Machine-learning estimates (not simulated directly):

Calculations on tetragonal PbTiO₃(100) covered by tetragonal PdS(110) with ML-r2SCAN+rVV10 with HSE06 band edges yield a valence offset (film less substrate) of 0.19 eV.

With ML-HSE06, we obtain for Na₂Mo₃Te₄ (P1̄, triclinic) a predicted band gap of 1.30 eV.